| formula | symmetry | case | theory | remark | result |
|---|---|---|---|---|---|
| cubic CoAs$_3$ | Im-3 | copper at an interstitial site (Cu$_{i}$) | an ML model of the study of a defect (r2SCAN, against HSE06's band edges) | further charges may be stable | E$_{form}$ (mid-gap Fermi level, growth conditions favoring the defect) 1.7 eV |
| CdZnAs4 | Pc | C on As's site, in the growth that favours it most | ML-r2SCAN with HSE06 band edges | further charges may be stable | E$_{form}$ (E$_F$ at midgap) 2.5 eV |
| monoclinic Hf$_2$RhIrAs$_2$ | Pm | magnesium at an interstitial site (Mg$_{i}$), in the growth that favours it most | ML-r2SCAN with HSE06 band edges | further charges may be stable | E$_{form}$ (E$_F$ at midgap) 2.7 eV |
| orthorhombic Ge$_3$SiO$_8$ | Pmmm | silicon vacancy (V$_{Si}$), in the growth that favours it most | ML-r2SCAN with HSE06 band edges | further charges may be stable | E$_{form}$ (E$_F$ at midgap) 7.2 eV |
| orthorhombic Ca$_2$GeO$_4$ | Pna2$_1$ | lithium at an interstitial site (Li$_{i}$) | an ML model of the study of a defect (r2SCAN, against HSE06's band edges, with one trapped carrier's self-interaction removed) | further charges may be stable | E$_{form}$ (mid-gap Fermi level, growth conditions favoring the defect) 0.1 eV |
| rhombohedral TiGe$_2$O$_6$ | R-3 | titanium-site tantalum (Ta$_{Ti}$) | an ML model of the study of a defect (r2SCAN, against HSE06's band edges, with one trapped carrier's self-interaction removed) | further charges may be stable | E$_{form}$ (mid-gap Fermi level, growth conditions favoring the defect) -0.6 eV |
| monoclinic YCuS$_2$ | C2/m | sulfur vacancy (V$_{S}$), in the growth that favours it most | ML-r2SCAN with HSE06 band edges | further charges may be stable | E$_{form}$ (E$_F$ at midgap) 3.2 eV |
| monoclinic BiSb$_7$Te$_{12}$ | C2/m | antimony-site boron (B$_{Sb}$) | an ML model of the study of a defect (r2SCAN+rVV10, against HSE06's band edges) | further charges may be stable | E$_{form}$ (mid-gap Fermi level, growth conditions favoring the defect) 1.6 eV |